Estimated by a model fitted to DFT

With ML-predicted r2SCAN+rVV10, we obtain for tetragonal Bi$_{2}$O$_{2}$Te(103) deposited on rock-salt KH(110) a work per unit area to separate the interface into two free surfaces of 0.6 J/m2. With ML-predicted r2SCAN+rVV10, we obtain for trigonal SrZn$_{2}$P$_{2}$(0001) deposited on trigonal La$_{2}$O$_{3}$(01$\bar{1}$1) a work per unit area to separate the interface into two free surfaces of 1.1 J/m2.